1. La8Sc10Ga6Bi5 (R3m, rhombohedral): ML-DFT-r2SCAN compression modulus 59 GPa